{"formula": "Ga2La3Sc", "sg": "Ibam", "xc": "ML-r²SCAN", "optical reflectivity R at 450 nm [%]": 56.2}